Surrogate-model predictions for real and hypothetical materials (not calculations)

In$_{0.5}$Ga$_{0.5}$As$_{0.9375}$P$_{0.0625}$/AlAs interface, pseudomorphic on In$_{0.8125}$Ga$_{0.1875}$As$_{0.3125}$P$_{0.6875}$(110) by ML-HSE06 + spin-orbit coupling (remark: this method failed a lab check) => VBO (In$_{0.5}$Ga$_{0.5}$As$_{0.9375}$P$_{0.0625}$ − AlAs) 0.42 eV
In$_{0.1875}$Al$_{0.125}$Ga$_{0.6875}$As/InAlAs (In content 75%) interface, pseudomorphic on GaSb(001) by ML-HSE06 + spin-orbit coupling (remark: this method failed a lab check) => VBO (In$_{0.1875}$Al$_{0.125}$Ga$_{0.6875}$As − In$_{0.75}$Al$_{0.25}$As) 0.27 eV
Zn0.6875Cd0.3125Se/Zn0.875Mg0.125S0.3125Se0.6875 on Hg0.5625Mg0.4375S(001) by ML-HSE06 + spin-orbit coupling (remark: this method failed a lab check) => VBO (Zn$_{0.6875}$Cd$_{0.3125}$Se − Zn$_{0.875}$Mg$_{0.125}$S$_{0.3125}$Se$_{0.6875}$) 0.13 eV
Zn$_{0.3125}$Mg$_{0.6875}$S$_{0.9375}$Te$_{0.0625}$/In$_{0.625}$Al$_{0.125}$Ga$_{0.25}$As$_{0.25}$P$_{0.75}$ interface, pseudomorphic on GaP(001) by ML-HSE06 + spin-orbit coupling (remark: this method failed a lab check) => VBO (Zn$_{0.3125}$Mg$_{0.6875}$S$_{0.9375}$Te$_{0.0625}$ − In$_{0.625}$Al$_{0.125}$Ga$_{0.25}$As$_{0.25}$P$_{0.75}$) -1.31 eV
AlAsSb (Sb content 37.5%)/HgCdS (Hg content 6.25%) interface, pseudomorphic on GaAs(001) by ML-HSE06 + spin-orbit coupling (remark: this method failed a lab check) => VBO (AlAs$_{0.625}$Sb$_{0.375}$ − Hg$_{0.0625}$Cd$_{0.9375}$S) 1.54 eV
Hg$_{0.6875}$Zn$_{0.3125}$S$_{0.0625}$Te$_{0.9375}$/CdTe interface, pseudomorphic on CdTe(001) by ML-HSE06 + spin-orbit coupling (remark: this method failed a lab check) => VBO (Hg$_{0.6875}$Zn$_{0.3125}$S$_{0.0625}$Te$_{0.9375}$ − CdTe) 0.38 eV
Hg$_{0.125}$Cd$_{0.875}$S$_{0.625}$Se$_{0.375}$/InAlAs (In content 87.5%) interface, pseudomorphic on GaSb(110) by ML-HSE06 + spin-orbit coupling (remark: this method failed a lab check) => VBO (Hg$_{0.125}$Cd$_{0.875}$S$_{0.625}$Se$_{0.375}$ − In$_{0.875}$Al$_{0.125}$As) -0.91 eV
GaAsSb (Sb content 56.25%)/Al$_{0.25}$Ga$_{0.75}$As$_{0.5625}$Sb$_{0.4375}$ interface, pseudomorphic on InAs(001) by ML-HSE06 + spin-orbit coupling (remark: this method failed a lab check) => VBO (GaAs$_{0.4375}$Sb$_{0.5625}$ − Al$_{0.25}$Ga$_{0.75}$As$_{0.5625}$Sb$_{0.4375}$) 0.14 eV
GaAs/In$_{0.4375}$Al$_{0.125}$Ga$_{0.4375}$P interface, pseudomorphic on In$_{0.1875}$Al$_{0.8125}$P(001) by ML-HSE06 + spin-orbit coupling (remark: this method failed a lab check) => VBO (GaAs − In$_{0.4375}$Al$_{0.125}$Ga$_{0.4375}$P) 0.59 eV
MgSTe (Te content 87.5%)/ZnMgTe (Zn content 50%) interface, pseudomorphic on CdSe$_{0.25}$Te$_{0.75}$(110) by ML-HSE06 + spin-orbit coupling (remark: this method failed a lab check) => VBO (MgS$_{0.125}$Te$_{0.875}$ − Zn$_{0.5}$Mg$_{0.5}$Te) -0.45 eV
In0.4375Ga0.5625As/CdS0.75Se0.125Te0.125 on InP(110) by ML-HSE06 + spin-orbit coupling (remark: this method failed a lab check) => VBO (In$_{0.4375}$Ga$_{0.5625}$As − CdS$_{0.75}$Se$_{0.125}$Te$_{0.125}$) 0.87 eV
ZnCdSe (Zn content 6.25%)/SiGe (Ge content 90.625%) interface, pseudomorphic on Zn$_{0.625}$Mg$_{0.375}$Se(001) by ML-HSE06 + spin-orbit coupling (remark: this method failed a lab check) => VBO (Zn$_{0.0625}$Cd$_{0.9375}$Se − Si$_{0.09375}$Ge$_{0.90625}$) -1.21 eV
InAlAs (In content 81.25%)/GaAsSb (Sb content 93.75%) interface, pseudomorphic on InAs(001) by ML-HSE06 + spin-orbit coupling (remark: this method failed a lab check) => VBO (In$_{0.8125}$Al$_{0.1875}$As − GaAs$_{0.0625}$Sb$_{0.9375}$) -0.62 eV
InAlAs (In content 50%)/HgZnS (Hg content 31.25%) interface, pseudomorphic on GaAs(110) by ML-HSE06 + spin-orbit coupling (remark: this method failed a lab check) => VBO (In$_{0.5}$Al$_{0.5}$As − Hg$_{0.3125}$Zn$_{0.6875}$S) 1.11 eV
In0.875Ga0.125As/In0.75Al0.25As0.5P0.5 on Al0.9375Ga0.0625Sb(001) by ML-HSE06 + spin-orbit coupling (remark: this method failed a lab check) => VBO (In$_{0.875}$Ga$_{0.125}$As − In$_{0.75}$Al$_{0.25}$As$_{0.5}$P$_{0.5}$) 0.17 eV
AlGaSb (Al content 25%)/InAlAs (In content 87.5%) interface, pseudomorphic on InAs(001) by ML-HSE06 + spin-orbit coupling (remark: this method failed a lab check) => VBO (Al$_{0.25}$Ga$_{0.75}$Sb − In$_{0.875}$Al$_{0.125}$As) 0.55 eV
Si/In$_{0.0625}$Al$_{0.75}$Ga$_{0.1875}$As$_{0.8125}$P$_{0.1875}$ interface, pseudomorphic on Ge(001) by ML-HSE06 + spin-orbit coupling (remark: this method failed a lab check) => VBO (Si − In$_{0.0625}$Al$_{0.75}$Ga$_{0.1875}$As$_{0.8125}$P$_{0.1875}$) 0.35 eV
In0.5Ga0.5As0.9375Sb0.0625/GaP0.6875Sb0.3125 on InP(110) by ML-HSE06 + spin-orbit coupling (remark: this method failed a lab check) => VBO (In$_{0.5}$Ga$_{0.5}$As$_{0.9375}$Sb$_{0.0625}$ − GaP$_{0.6875}$Sb$_{0.3125}$) -0.17 eV
Al0.9375Ga0.0625N/In0.0625Al0.3125Ga0.625N on GaN(0001) by ML-HSE06 + spin-orbit coupling (remark: this method failed a lab check) => VBO (Al$_{0.9375}$Ga$_{0.0625}$N − In$_{0.0625}$Al$_{0.3125}$Ga$_{0.625}$N) -0.36 eV
InGaSb (In content 31.25%)/AlAsSb (Sb content 93.75%) interface, pseudomorphic on InAs(001) by ML-HSE06 + spin-orbit coupling (remark: this method failed a lab check) => VBO (In$_{0.3125}$Ga$_{0.6875}$Sb − AlAs$_{0.0625}$Sb$_{0.9375}$) 0.60 eV
In0.1875Al0.0625Ga0.75As/Al0.625Ga0.375As0.5Sb0.5 on InP(110) by ML-HSE06 + spin-orbit coupling (remark: this method failed a lab check) => VBO (In$_{0.1875}$Al$_{0.0625}$Ga$_{0.75}$As − Al$_{0.625}$Ga$_{0.375}$As$_{0.5}$Sb$_{0.5}$) -0.07 eV
AlP/In0.375Al0.625As0.125P0.875 on GaAs(001) by ML-HSE06 + spin-orbit coupling (remark: this method failed a lab check) => VBO (AlP − In$_{0.375}$Al$_{0.625}$As$_{0.125}$P$_{0.875}$) -0.16 eV
Si$_{0.125}$Ge$_{0.78125}$Sn$_{0.09375}$/SiGe (Ge content 81.25%) interface, pseudomorphic on Si$_{0.25}$Ge$_{0.75}$(001) by ML-HSE06 + spin-orbit coupling (remark: this method failed a lab check) => VBO (Si$_{0.125}$Ge$_{0.78125}$Sn$_{0.09375}$ − Si$_{0.1875}$Ge$_{0.8125}$) 0.28 eV
GaSb/GaAs interface, pseudomorphic on In$_{0.3125}$Ga$_{0.6875}$Sb(001) by ML-HSE06 + spin-orbit coupling (remark: this method failed a lab check) => VBO (GaSb − GaAs) 0.15 eV
In0.5625Ga0.4375As0.0625P0.9375/Si0.90625Sn0.09375 on InAs0.6875P0.3125(001) by ML-HSE06 + spin-orbit coupling (remark: this method failed a lab check) => VBO (In$_{0.5625}$Ga$_{0.4375}$As$_{0.0625}$P$_{0.9375}$ − Si$_{0.90625}$Sn$_{0.09375}$) -0.35 eV
Ge/GaAsSb (Sb content 37.5%) interface, pseudomorphic on GaAs$_{0.4375}$P$_{0.5625}$(001) by ML-HSE06 + spin-orbit coupling (remark: this method failed a lab check) => VBO (Ge − GaAs$_{0.625}$Sb$_{0.375}$) 0.05 eV
MgSSe (Se content 56.25%)/ZnTe interface, pseudomorphic on ZnS(001) by ML-HSE06 + spin-orbit coupling (remark: this method failed a lab check) => VBO (MgS$_{0.4375}$Se$_{0.5625}$ − ZnTe) -2.28 eV
In$_{0.1875}$Al$_{0.125}$Ga$_{0.6875}$As/GaAs interface, pseudomorphic on In$_{0.25}$Ga$_{0.75}$P(001) by ML-HSE06 + spin-orbit coupling (remark: this method failed a lab check) => VBO (In$_{0.1875}$Al$_{0.125}$Ga$_{0.6875}$As − GaAs) 0.01 eV
InAlP (In content 93.75%)/AlAsSb (Sb content 68.75%) interface, pseudomorphic on InAs(001) by ML-HSE06 + spin-orbit coupling (remark: this method failed a lab check) => VBO (In$_{0.9375}$Al$_{0.0625}$P − AlAs$_{0.3125}$Sb$_{0.6875}$) -0.36 eV
Hg$_{0.4375}$Zn$_{0.25}$Cd$_{0.3125}$Te/Cd$_{0.75}$Mg$_{0.25}$Se$_{0.0625}$Te$_{0.9375}$ interface, pseudomorphic on Hg$_{0.6875}$Zn$_{0.3125}$Te(001) by ML-HSE06 + spin-orbit coupling (remark: this method failed a lab check) => VBO (Hg$_{0.4375}$Zn$_{0.25}$Cd$_{0.3125}$Te − Cd$_{0.75}$Mg$_{0.25}$Se$_{0.0625}$Te$_{0.9375}$) 0.39 eV
In0.1875Al0.0625Ga0.75As/In0.4375Al0.5625As on In0.6875Al0.3125P(001) by ML-HSE06 + spin-orbit coupling (remark: this method failed a lab check) => VBO (In$_{0.1875}$Al$_{0.0625}$Ga$_{0.75}$As − In$_{0.4375}$Al$_{0.5625}$As) 0.22 eV
GaAsSb (Sb content 25%)/In$_{0.25}$Al$_{0.625}$Ga$_{0.125}$As$_{0.375}$Sb$_{0.625}$ interface, pseudomorphic on Al$_{0.6875}$Ga$_{0.3125}$As(001) by ML-HSE06 + spin-orbit coupling (remark: this method failed a lab check) => VBO (GaAs$_{0.75}$Sb$_{0.25}$ − In$_{0.25}$Al$_{0.625}$Ga$_{0.125}$As$_{0.375}$Sb$_{0.625}$) -0.24 eV